Every entry in this file is a machine-learned estimate of what the listed functional would return, not a calculated or measured result. Some random noise has been added.

Going by ML-HSE06, the defect-pair binding energy (all species neutral, positive for attraction) for a defect pair in ZrSiO4 with Mo at an interstitial site next to one Ca atom in place of a host Zr atom should be 6.8 eV.
For a single Sn2V defect in silicon with interstitial Hf attached, ML-HSE06 gives the attachment energy (one extra neutral interstitial joining a neutral cluster, positive if bound) as 2.4 eV.
Question: For an extra Fe atom between lattice sites and an interstitial Li atom side by side in GeO2 (P3121), what is the neutral-pair binding energy in ML-HSE06? Answer: about 0.98 eV.
We report the ML-r2SCAN bulk-to-interface transfer energy (dopant energy at the best interface site minus that in the semiconductor) for the Ni interstitial at the junction of Hf5Si3 (Mn5Si3 type) and Ge(111) (remark: an idealized interface) as -1.6 eV.
Next is ZnSe containing a single F interstitial and C substituting for Se as nearest neighbours, where ML-HSE06 puts the pair binding energy (energy of the isolated neutral defects minus that of the neutral pair) at 1.6 eV.
The ML-HSE06 value of the pair stabilization energy (energy saved by combining two neutral defects into a neutral complex) for an extra O atom between lattice sites with a single Sn atom replacing La as its nearest neighbour in hexagonal La2O3 is 3.7 eV.
ML-r2SCAN predicts the best-site segregation energy (interface minus semiconductor interior) for a single Ni interstitial at the buried interface of amorphous Al2O3-covered Si(001) (remark: an idealized interface; a learned potential made the glass) to be about -0.5 eV.
The ML-r2SCAN value of the relaxed work of separation for In(101) on C-ended ζ-Fe2N-type W2C(110) with F at 10.0 atoms per nm² where the two meet (remark: not checked against measurements) is 1.0 J/m².
The ML-HSE06 prediction for the pair dissociation energy (energy needed to split the neutral pair into isolated neutral defects) of a defect pair in SiGe, ordered as zinc blende (the real alloy is random) with substitutional Co on the Ge site next to the Pd-on-Si substitution is -0.05 eV.
